Rough figures, taken from calculations and perturbed at random.

Note on migration of the Br interstitial in germanium(IV) oxide (P42/mnm, rutile, charge state -1): migration barrier (in all three dimensions) with approximate HSE is 1.55 eV.
The migration barrier (in all three dimensions) that approximate HSE assigns to migration of the Pd interstitial in calcium difluoride (Fm-3m, fluorite-type, charge state 0) is about 1.3 eV.
The approximate HSE result for the migration barrier (within the (0 0 1) plane) of migration of the Au interstitial in tin(II) oxide (P4/nmm, tetragonal, charge state +1) is 0.39 eV.
Entry for migration of the La interstitial in germanium(IV) oxide (P42/mnm, rutile, charge state +3) (remark: r2SCAN's barrier changed by -0.31 eV from the smaller supercell to the larger, so it may not be converged in the cell's size; In r2SCAN a form with the displaced host atom further from the guest, or the host further rearranged, lies up to 0.1 eV below the lowest compact form): approximate HSE migration barrier (in all three dimensions) = about 1.94 eV.
Applied to migration of the Zr interstitial in aluminium nitride (P63mc, wurtzite, charge state +4) (remark: In r2SCAN a form with the displaced host atom further from the guest, or the host further rearranged, lies up to 0.6 eV below the lowest compact form), approximate HSE gives the migration barrier (within the (0 0 1) plane) as about 1.9 eV.
For reference, the approximate HSE migration barrier (in all three dimensions) for migration of the H interstitial in magnesium monoxide (Fm-3m, rock-salt, charge state -1) is 1.30 eV.
The migration barrier (along [0 1 0]) for migration of the Mg interstitial in yttrium(III) fluoride (Pnma, orthorhombic, charge state +2), according to approximate HSE, is about 1.45 eV.
We consider migration of the Pd interstitial in aluminum(III) oxide (R-3c, corundum, charge state +2, unpaired electrons: 2) (remark: If the spin changes on the way, to 0 unpaired electrons, the barrier in r2SCAN could be as low as 2.42 eV; If the spin changes on the way, to 0 unpaired electrons, the barrier in HSE06 could be as low as 2.41 eV), for which the approximate r²SCAN migration barrier (in all three dimensions) is 3.14 eV.
Applied to migration of the Fe interstitial in hafnium(IV) silicate (I41/amd, zircon-type, charge state +3, unpaired electrons: 5), approximate HSE gives the migration barrier (along [0 0 1]) as about 0.90 eV.
What does approximate HSE give for the migration barrier (within the (0 0 1) plane) of migration of the Be interstitial in aluminium nitride (P63mc, wurtzite, charge state +2) (remark: The lowest form's or the saddle's largest moves, in the smaller cell and then in HSE06, add up to over 0.8 Å, so HSE06's value is less sure)? about 0.57 eV.
As for Be-vacancy-assisted migration of Be-site Ca in beryllium monoxide (P63mc, wurtzite, charge state -2), the migration barrier (within the (0 0 1) plane) with approximate HSE comes out at 2.2 eV.
For reference, the approximate HSE migration barrier (along [0 1 0]) for migration of the Ge interstitial in gallium sesquioxide (C2/m, β-phase, charge state +2) is 1.1 eV.
Question: For migration of the Sn interstitial in calcium difluoride (Fm-3m, fluorite-type, charge state +2) (remark: r2SCAN's barrier changed by -0.37 eV from the smaller supercell to the larger, so it may not be converged in the cell's size), what is the migration barrier (in all three dimensions) in approximate r²SCAN? Answer: 2.87 eV.
Approximate HSE puts the migration barrier (in all three dimensions) for migration of the P interstitial in yttrium oxide fluoride (R-3m, rhombohedral, charge state -1) at about 1.0 eV.
Approximate r²SCAN predicts the migration barrier (in all three dimensions) for In-vacancy-assisted migration of In-site Sc in diindium trioxide (Ia-3, bixbyite, charge state -3) to be about 2.17 eV.
The approximate r²SCAN functional places the migration barrier (in all three dimensions) for Al migration by the vacancy mechanism in Y2O3 (Ia-3, bixbyite, on Y's site, paired with a vacancy of Y, charge -3) at 2.2 eV.
